Machine-learning estimates, not calculations

Q: What does estimated r2SCAN+rVV10 give for WN(10-10) grown on cubic ZrO2(110) (remark: this method failed a lab check: work of separation)?
A: The work of separation is 0.8 J/m².

Task: estimate the estimated r2SCAN+rVV10 result for ZrPtGe(001) grown on MgGeN2(100) (remark: this method failed a lab check: work of separation).
Answer: work of separation 2.2 J/m²

Task: estimate the estimated r2SCAN+rVV10 result for RuAl(110) grown on VS4(11-1) (remark: this method failed a lab check: work of separation).
Answer: work of separation 1.9 J/m²

Q: What does estimated r2SCAN+rVV10 give for InGaO3(0001) grown on hexagonal Si3N4(11-20)?
A: The work of separation is 2 J/m².

Task: estimate the estimated r2SCAN+rVV10 result for Rh2S3(010) grown on AlSb(110).
Answer: work of separation 1.7 J/m²

Task: estimate the estimated r2SCAN+rVV10 result for P4/nmm Ta2Se(001) on Ibam Ba2ZnAs2(010) (remark: this method failed a lab check: work of separation).
Answer: work of separation 0.6 J/m²

Q: What does estimated r2SCAN+rVV10 give for Fm-3m CaO(100) on P3221 CaIr2P2(10-10)?
A: The work of separation is 1.1 J/m².

Q: What does estimated r2SCAN+rVV10 give for RbHoSe2(10-11) grown on NaH(100)?
A: The work of separation is 0.2 J/m².

Task: estimate the estimated r2SCAN+rVV10 result for NbP(101) grown on SrF2(110) (remark: this method failed a lab check: work of separation).
Answer: work of separation 0.6 J/m²

Task: estimate the estimated r2SCAN+rVV10 result for hexagonal Co(10-11) grown on cubic CdSe(110) (remark: this method failed a lab check: work of separation).
Answer: work of separation 1.5 J/m²

Q: What does estimated r2SCAN+rVV10 give for LaPb3(110) grown on CuInTe2(110) (remark: this method failed a lab check: work of separation)?
A: The work of separation is 1 J/m².

Task: estimate the estimated r2SCAN+rVV10 result for Fm-3m HoTe(100) on Pm-3m RuAl(111).
Answer: work of separation 2.7 J/m²